Estimates, from a fitted model

# ML-estimated highest phonon frequency ω_max [cm^-1]; ML-estimated bulk modulus B [GPa]; ML-estimated formation enthalpy [eV atom⁻¹]; ML-estimated total thermal conductivity [W/(m K)]; ML-estimated θ_D [K]
ZrNF, 680 170 -2.8 6.5 513
Sm3PtC, 330 80 -0.73 2.05 218
Pd17S15, 390 120 -0.38 7.5 296
Zn2.73Al0.171Ga0.009N2, 680 150 -0.24 6.1 443
Cs3Pd2Cl5, 290 17 -1.6 0.60 135
LiAl0.88Co0.12O2, 810 110 -2.9 6.4 720
CaH4N2, 3800 30 -0.58 6.4 448
K6VCl8, 240 20 -2.1 1.18 231
Ta0.53Ti0.47C, 690 300 -0.9 41.4 701
ScSi2Au, 390 120 -0.57 20.5 354
Eu3As3PbO14, 880 100 -2.3 3.56 342
As4Ir3, 300 210 -0.48 10.8 336
Er2N2Br2O5, 1400 38 -1.8 1.79 222
BLaSi, 700 100 -0.69 8.4 494
Zn(BF3)2Cl2, 1100 16 -2.5 1.51 240
BaGeW3O11, 1000 80 -2.4 2.05 323
RbLiMo6W3O22, 900 130 -2.1 3.05 426
Rb2H8BiCl5O4, 2400 15 -1.2 0.65 189
RbSi8, 510 80 -0.07 14.6 473
Ca2MnMoO6, 760 140 -2.7 2.28 496
Hf3GeC2, 630 200 -1.0 28.4 445
Gd4N2O3, 560 130 -2.9 2.74 352
TaNi2Te7, 230 45 -0.31 9.9 189
MgCd2P2, 280 64 -0.43 2.32 285